ML estimates (not first-principles results).

[ML-r2SCAN+rVV10 with HSE06 band edges] AgAlS2(101) [I-42d] with an IrO2(101) [P4_2/mnm] overlayer (remark: this method failed a lab check): electron barrier = 2.12 eV
[ML-r2SCAN+rVV10 with HSE06 band edges] AlGa3N4(010) [Cm] [wurtzite (11-20)] with a WP2(010) [Cmc2_1] overlayer (remark: this method failed a lab check): electron barrier = 1.20 eV
[ML-r2SCAN+rVV10 with HSE06 band edges] AlN(10-10) [P6_3mc] with an As(0001) [R-3m] overlayer (remark: this method failed a lab check): electron barrier = 2.95 eV
[ML-r2SCAN+rVV10 with HSE06 band edges] Im-3m Cs(110) on Ia-3 In2O3(110) (remark: this method failed a lab check): electron barrier = -0.43 eV
[ML-r2SCAN+rVV10 with HSE06 band edges] Ca3BN3(110) [P4/mmm] with a NdCd(100) [Pm-3m] overlayer (remark: this method failed a lab check; 4f levels left out): electron barrier = -0.09 eV
[ML-r2SCAN+rVV10 with HSE06 band edges] CdSe(100) [F-43m] with a Nb2AlC(0001) [P6_3/mmc] overlayer (remark: this method failed a lab check): electron barrier = 0.21 eV
[ML-r2SCAN+rVV10 with HSE06 band edges] Fm-3m Au(100) on P4/nmm CaHI(001) (remark: this method failed a lab check): electron barrier = 1.56 eV
[ML-r2SCAN+rVV10 with HSE06 band edges] LaSb5O12(10-14) [R-3m] with an ErAs(100) [Fm-3m] overlayer (remark: this method failed a lab check; 4f levels left out): electron barrier = 1.23 eV
[ML-r2SCAN+rVV10 with HSE06 band edges] P4/mmm TiAlN2(001) [rock salt (100)] on Fm-3m CdF2(110), fit 2 (remark: this method failed a lab check): electron barrier = 0.02 eV
[ML-r2SCAN+rVV10 with HSE06 band edges] P-6m2 WN(10-12) on Cmc21 Sr2Nb2O7(010) (remark: this method failed a lab check): electron barrier = -0.04 eV
[ML-r2SCAN+rVV10 with HSE06 band edges] InGaO3(0001) [P6_3/mmc] with a Pt6Si5(001) [P2_1/m] overlayer (remark: this method failed a lab check): electron barrier = -0.19 eV
[ML-r2SCAN+rVV10 with HSE06 band edges] ZrO2(001) [P4_2/nmc] with a TiIr3(110) [Pm-3m] overlayer, coincidence cell 2 (remark: this method failed a lab check): electron barrier = 1.54 eV